Crystal	Symmetry	Case	Functional	Result
ordered Sr1.2Ca0.8LiTeN	P-1	at 300 K	ML-r2SCAN meta-GGA	isotopically pure lattice thermal conductivity 1.88 W/(m K)
α-Tb2S3	-	at 300 K	ML-r2SCAN meta-GGA	isotopically pure lattice thermal conductivity 2.97 W/(m K)
TiCa2O4	Pnma	-	ML-r2SCAN meta-GGA	mean lattice thermal conductivity with one isotope of each element at 300 K by the Boltzmann equation in r2SCAN 7.2 W/(m K)
BeTlRbCl4	P21/m	-	ML-r²SCAN+rVV10	mean lattice thermal conductivity with one isotope of each element at 300 K by the Boltzmann equation in r2SCAN 0.46 W/(m K)
VCrS4	I41/amd	at 300 K	ML-r²SCAN+U	isotopically pure lattice thermal conductivity 10.2 W/(m K)
Ni2P2S7	P21/c	at 300 K	ML-r²SCAN+U	isotopically pure lattice thermal conductivity 2.61 W/(m K)
In5Tb3S12	P21/m	at 300 K	ML-r2SCAN meta-GGA	isotopically pure lattice thermal conductivity 1.16 W/(m K)
Y3Te2As3O16	P21/c	at 300 K	ML-r2SCAN meta-GGA	isotopically pure lattice thermal conductivity 1.73 W/(m K)
MgIn2SnN4	Pc	-	ML-r2SCAN meta-GGA	mean lattice thermal conductivity with one isotope of each element at 300 K by the Boltzmann equation in r2SCAN 47 W/(m K)
SnZn3GeTe5	R3m	-	ML-r²SCAN+rVV10	mean lattice thermal conductivity with one isotope of each element at 300 K by the Boltzmann equation in r2SCAN 2.09 W/(m K)
CsKZnTe2	P3121	-	ML-r²SCAN+rVV10	mean lattice thermal conductivity with one isotope of each element at 300 K by the Boltzmann equation in r2SCAN 0.54 W/(m K)
CdMg2Sm2Te6	Pnma	-	ML-r2SCAN meta-GGA	mean lattice thermal conductivity with one isotope of each element at 300 K by the Boltzmann equation in r2SCAN 0.69 W/(m K)
Mo5AlO9	P-3	at 300 K	ML-r²SCAN+U	isotopically pure lattice thermal conductivity 18.0 W/(m K)
ordered Mg0.5Zn0.5Cr2O4	F222	at 300 K	ML-r²SCAN+U	isotopically pure lattice thermal conductivity 32.0 W/(m K)
Na2BaAsP	P42/mbc	at 300 K	ML-r2SCAN meta-GGA	isotopically pure lattice thermal conductivity 1.64 W/(m K)
GaAgGeS4	I-4	at 300 K	ML-r2SCAN meta-GGA	isotopically pure lattice thermal conductivity 2.68 W/(m K)
SnB2O4	R-3	at 300 K	ML-r2SCAN meta-GGA	isotopically pure lattice thermal conductivity 4.0 W/(m K)
Ba2SrAs2	Ibam	-	ML-r²SCAN+rVV10	mean lattice thermal conductivity with one isotope of each element at 300 K by the Boltzmann equation in r2SCAN 0.92 W/(m K)
CH6GeI3N3	P21/c	temperature: 300	ML-r²SCAN+rVV10	mean lattice thermal conductivity with one isotope of each element at 300 K by the Boltzmann equation in r2SCAN 0.82 W/(m K)
Li3Ga2H10	P42/mnm	at 300 K	ML-r2SCAN meta-GGA	isotopically pure lattice thermal conductivity 1.84 W/(m K)
BeCdSe2	Pmc21	at 300 K	ML-r²SCAN+rVV10	isotopically pure lattice thermal conductivity 8.2 W/(m K)
W3TeSe5	Cmc21	at 300 K	ML-r2SCAN meta-GGA	isotopically pure lattice thermal conductivity 22.1 W/(m K)
Cu2TlSbSe4	Ama2	temperature: 300	ML-r2SCAN meta-GGA	mean lattice thermal conductivity with one isotope of each element at 300 K by the Boltzmann equation in r2SCAN 0.41 W/(m K)
AuK3S2	C2	at 300 K	ML-r²SCAN+rVV10	isotopically pure lattice thermal conductivity 1.21 W/(m K)